Estimated by a model fitted to DFT

{"compound": "cubic CsF(100)/tetragonal GeO2(110) interface", "method": "ML-predicted r2SCAN+rVV10", "work per unit area to separate the interface into two free surfaces [J/m^2]": 0.46}
{"compound": "cubic RuS2(100)/tetragonal BiOBr(001) interface", "method": "ML-predicted r2SCAN+rVV10", "work per unit area to separate the interface into two free surfaces [J/m^2]": 0.73}
{"compound": "Fm-3m SrO(100) on Fm-3m BaF2(111)", "method": "ML-predicted r2SCAN+rVV10", "work per unit area to separate the interface into two free surfaces [J/m^2]": 0.6}
{"compound": "Pnma SrCaSi(001) on Pnma BiF3(101)", "method": "ML-predicted r2SCAN+rVV10", "work per unit area to separate the interface into two free surfaces [J/m^2]": 2.46}
{"compound": "tetragonal Hf3Ge2(110)/hexagonal LiPd(0001) interface", "method": "ML-predicted r2SCAN+rVV10", "work per unit area to separate the interface into two free surfaces [J/m^2]": 3.86}
{"compound": "hexagonal V2AlC(0001)/zinc-blende AlSb(111)A interface", "method": "ML-predicted r2SCAN+rVV10", "remark": "this method failed a lab check: work of separation", "work per unit area to separate the interface into two free surfaces [J/m^2]": 2.97}
{"compound": "Fm-3m ScSb(100) on Pa-3 RuTe2(100)", "method": "ML-predicted r2SCAN+rVV10", "remark": "this method failed a lab check: work of separation", "work per unit area to separate the interface into two free surfaces [J/m^2]": 0.63}
{"compound": "Im-3m Nb(110) on P41212 SiO2(100)", "method": "ML-predicted r2SCAN+rVV10", "remark": "this method failed a lab check: work of separation", "work per unit area to separate the interface into two free surfaces [J/m^2]": 2.76}
{"compound": "monoclinic NbAs2(10-1)/hexagonal Hf3Al3C5(0001) interface", "method": "ML-predicted r2SCAN+rVV10", "work per unit area to separate the interface into two free surfaces [J/m^2]": 2.46}
{"compound": "I4/mcm KInTe2(100) on R-3m RbLaS2(0001)", "method": "ML-predicted r2SCAN+rVV10", "work per unit area to separate the interface into two free surfaces [J/m^2]": 0.21}
{"compound": "4H SiC(11-20)/rock-salt LiH(100) interface", "method": "ML-predicted r2SCAN+rVV10", "work per unit area to separate the interface into two free surfaces [J/m^2]": 1.54}
{"compound": "P42/mnm IrO2(101) on I-4 ZnGa2Se4(100)", "method": "ML-predicted r2SCAN+rVV10", "remark": "this method failed a lab check: work of separation", "work per unit area to separate the interface into two free surfaces [J/m^2]": 0.58}
{"compound": "monoclinic MoO2(010)/cubic ThN(111) interface", "method": "ML-predicted r2SCAN+rVV10", "work per unit area to separate the interface into two free surfaces [J/m^2]": 3.57}
{"compound": "I-42m Zr3GeO8(001) on I4/mmm Sr4P2O(001)", "method": "ML-predicted r2SCAN+rVV10", "work per unit area to separate the interface into two free surfaces [J/m^2]": 1.26}
{"compound": "orthorhombic Hf3AlN(001)/orthorhombic FeSe2(001) interface", "method": "ML-predicted r2SCAN+rVV10", "remark": "this method failed a lab check: work of separation", "work per unit area to separate the interface into two free surfaces [J/m^2]": 2.86}
{"compound": "monoclinic CuAl(001)/tetragonal CoPt(001) interface", "method": "ML-predicted r2SCAN+rVV10", "work per unit area to separate the interface into two free surfaces [J/m^2]": 3.96}